Values estimated by a neural network for known or invented materials (not first-principles results):

MnHg3Se4 [P-43m], temperature: 300
functional: ML-r2SCAN+rVV10
κL (avg., isotopically pure, 300 K, r2SCAN-BTE): 0.48 W/(m·K)

Sr4GeTe2 [I-42d], temperature: 300
functional: ML-r2SCAN
κL (avg., isotopically pure, 300 K, r2SCAN-BTE): 1.14 W/(m·K)

Na2GeSi3As6 [C2], temperature: 300
functional: ML-r2SCAN
κL (avg., isotopically pure, 300 K, r2SCAN-BTE): 0.83 W/(m·K)

HfAsN3 [C2/m, No. 12], temperature: 300 K
functional: ML-r2SCAN
κL (isotopically pure): 11.9 W/(m·K)